crystal; space group; system; theory; remark; result
monoclinic Fe3 O4; C2/c; (1 0 0) surface; ML-r²SCAN+U+rVV10; -; ionisation energy 4.80 eV
triclinic O24 Sc7 Ti6 Y1; P1; -; ML-DFT-r2SCAN; -; rigidity modulus 81 GPa
a-Al0.4Hf0.24Si0.21La0.15O0.757N0.645; -; -; ML-r²SCAN+rVV10; a learned potential made the glass; E_form -2.44 eV atom⁻¹
Zr2Pd on BAs(001); -; -; ML-r²SCAN with HSE06 band edges; this method failed a lab check; electron injection barrier 0.99 eV
UAsS; C2; -; ML-DFT-r2SCAN; -; plasma energy 1.85 eV
amorphous Si61Ca39 oxynitride with 47% N; -; -; ML-r²SCAN+rVV10; a learned potential made the glass; mass density 2.89 g/cc
Be6N5; C2/m; (001) surface; ML-DFT-r2SCAN; -; E_vac − EF 4.96 eV
trigonal K3 Nd1 O6 Sb2; P-3; (3-2-11) surface, from the bulk band edges; ML-DFT-HSE06; 4f levels left out; ionisation energy 4.68 eV